Learned estimates of DFT results:

When lead hexathiohypodiphosphate (space group P2₁/c) (at T = 300 K) is calculated with ML-r2SCAN, the tunnelling percent of conductivity is 33. We ran ML-r2SCAN on K₂CdSiO₄ (space group Pmn2₁) (at T = 300 K) and found that its tunnelling percent of conductivity is 24. When Ag₂CdSiTe₃Se (space group Cm) (at T = 300 K) is calculated with ML-r2SCAN+rVV10, the tunnelling percent of conductivity is 20. When SrNiPtF6 (space group P-31c) (at 300 K) is calculated with ML-r2SCAN+U, the tunnelling percent of conductivity is 12.